crystal	functional	segregation free energy at grain boundaries (ΔF_seg) [eV]
Sb in Cu at 450 K	ML-DFT-r2SCAN	-0.75
Cu alloyed with Ge (T = 550 K)	ML-DFT-r2SCAN	-0.39
La in Pt at 600 K	ML-DFT-r2SCAN	-1.40
Ni alloyed with I (T = 600 K)	ML-DFT-r2SCAN	-1.33
Y in Ag at 650 K	ML-DFT-r2SCAN	-0.39
Ta alloyed with I (T = 750 K)	ML-DFT-r2SCAN	-1.22
W alloyed with Mg (T = 500 K)	ML-DFT-r2SCAN	-0.80
P in Ni at 550 K	ML-DFT-r2SCAN	-1.05
Ti alloyed with Ga (T = 500 K)	ML-DFT-r2SCAN	-0.24
Mo solute in hcp Co at 800 K	ML-DFT-r2SCAN	-0.25
Ta alloyed with Mg (T = 600 K)	ML-DFT-r2SCAN	-0.64
Au alloyed with F (T = 900 K)	ML-DFT-r2SCAN	-0.42
Au alloyed with I (T = 550 K)	ML-DFT-r2SCAN	-0.71
Rh alloyed with Zn (T = 800 K)	ML-DFT-r2SCAN	-0.24
Ru alloyed with Ni (T = 650 K)	ML-DFT-r2SCAN	-0.38
Ag alloyed with In (T = 600 K)	ML-DFT-r2SCAN	-0.12